compound, theory, remark, Schottky barrier height for electrons [eV]
titanium trialuminide (101) [I4/mmm] on a barium peroxide (001) [I4/mmm] substrate, ML-r²SCAN+rVV10 with HSE06 band edges, this method failed a lab check, 1.9
lanthanum(0001) [P6₃/mmc] on a thallium tetrafluoroaluminate (001) [P4/mmm] substrate, ML-r²SCAN+rVV10 with HSE06 band edges, this method failed a lab check, 0.9
V₃Sn(100) [Pm3̄n] on a Ge₂ON₂(010) [Cmc2₁] substrate, ML-r²SCAN+rVV10 with HSE06 band edges, this method failed a lab check, 1.3
osmium(101̄0) [P6₃/mmc] on a gallium antimonide (100) [F4̄3m] substrate, ML-r²SCAN+rVV10 with HSE06 band edges, this method failed a lab check, 0.6
dihafnium silicide (101) [I4/mcm] on a hafnium silicate (100) [I4₁/amd] substrate, ML-r²SCAN+rVV10 with HSE06 band edges, this method failed a lab check, 2.2
Fm-3m Al(111) on P63/mmc GaS(0001), ML-r²SCAN+rVV10 with HSE06 band edges, this method failed a lab check, 0.4
strontium(101̄0) [P6₃/mmc] on a Ca₄Bi₂O(001) [I4/mmm] substrate, ML-r²SCAN+rVV10 with HSE06 band edges, this method failed a lab check, 0.1
trinickel diselenide (011̄2) [R32] on a tin dioxide (110) [P4₂/mnm] substrate, ML-r²SCAN+rVV10 with HSE06 band edges, this method failed a lab check, -0.2
tin(100) [I4₁/amd] on a chromium disilicide (101̄0) [P6₂22] substrate, ML-r²SCAN+rVV10 with HSE06 band edges, this method failed a lab check, 1.1
C2/m TiO(201) on Pnnm FeAs2(101), ML-r²SCAN+rVV10 with HSE06 band edges, this method failed a lab check, 0.8
gold(111) [Fm3̄m] on a Ba₃In₂O₆(001) [I4/mmm] substrate, ML-r²SCAN+rVV10 with HSE06 band edges, this method failed a lab check, 0.4
TiW(110) [Fd3̄m] [bcc (110)] on a lanthanum niobate (110) [C2/c] substrate, ML-r²SCAN+rVV10 with HSE06 band edges, this method failed a lab check, 0.9
SrAg₅(101̄0) [P6/mmm] on a ScAl₃C₃(0001) [P6₃/mmc] substrate, ML-r²SCAN+rVV10 with HSE06 band edges, this method failed a lab check, 0.6
P4/mmm TiAl(110) on R-3m LaCuO2(01-12), ML-r²SCAN+rVV10 with HSE06 band edges, this method failed a lab check, 1.2
cobalt aluminide (110) [Pm3̄m] on a rubidium azide (001) [I4/mcm] substrate, ML-r²SCAN+rVV10 with HSE06 band edges, this method failed a lab check, 3.0
P63/mmc AuSn(10-11) on I41/a CaWO4(101), ML-r²SCAN+rVV10 with HSE06 band edges, this method failed a lab check, 2.0
vanadium nitride (100) [Fm3̄m] on a BaHfN₂(001) [P4/nmm] substrate, ML-r²SCAN+rVV10 with HSE06 band edges, this method failed a lab check, 1.3
zirconium(0001) [P6₃/mmc] on a Ca₃SnO(100) [Pm3̄m] substrate, ML-r²SCAN+rVV10 with HSE06 band edges, this method failed a lab check, 0.6
scandium diboride (0001) [P6/mmm] on a bismuth scandate (010) [Cc] substrate, ML-r²SCAN+rVV10 with HSE06 band edges, this method failed a lab check, 0.7
PtCoO₂(011̄2) [R3̄m] on a SrMg₂Bi₂(0001) [P3̄m1] substrate, ML-r²SCAN+rVV10 with HSE06 band edges, this method failed a lab check, 0.8
BaNbO₃(111) [Pm3̄m] on a MgPdF₆(011̄2) [R3̄] substrate, ML-r²SCAN+rVV10 with HSE06 band edges, this method failed a lab check, 0.9
scandium bismuthide (100) [Fm3̄m] on a tungsten trioxide (001) [P4/nmm] substrate, ML-r²SCAN+rVV10 with HSE06 band edges, this method failed a lab check, -0.7
copper(100) [Fm3̄m] on a tellurium(101̄0) [P3₁21] substrate, ML-r²SCAN+rVV10 with HSE06 band edges, this method failed a lab check, 0.2
Cmcm YSi(001) on Fddd Sc2Se3(001), ML-r²SCAN+rVV10 with HSE06 band edges, this method failed a lab check, 0.2
palladium silicide (0001) [P6̄2m] on a zinc sulfide (110) [F4̄3m] substrate, ML-r²SCAN+rVV10 with HSE06 band edges, this method failed a lab check, 1.6
"vanadium diboride (101̄1) [P6/mmm] on a zinc sulfide (110) [F4̄3m] substrate, lattice match 2", ML-r²SCAN+rVV10 with HSE06 band edges, this method failed a lab check, 1.1
zirconium monotelluride (101̄1) [P6̄m2] on a cadmium fluoride (110) [Fm3̄m] substrate, ML-r²SCAN+rVV10 with HSE06 band edges, this method failed a lab check, 0.0
tungsten(100) [Im3̄m] on a SrZn₂As₂(101̄1) [P3̄m1] substrate, ML-r²SCAN+rVV10 with HSE06 band edges, this method failed a lab check, 0.3
tantalum dioxide (101) [P4₂/mnm] on a barium orthotitanate (101̄) [P2₁/c] substrate, ML-r²SCAN+rVV10 with HSE06 band edges, this method failed a lab check, 1.3
"Pm-3m CoGa(110) on P63mc BeO(10-10), fit 3", ML-r²SCAN+rVV10 with HSE06 band edges, this method failed a lab check, 5.2
cadmium(0001) [P6₃/mmc] on a silica(100) [P4₁2₁2] substrate, ML-r²SCAN+rVV10 with HSE06 band edges, this method failed a lab check, 3.4
TbMg(100) [Pm3̄m] on a cobalt sulfarsenide (010) [Pca2₁] substrate, ML-r²SCAN+rVV10 with HSE06 band edges, this method failed a lab check; 4f levels left out, 0.8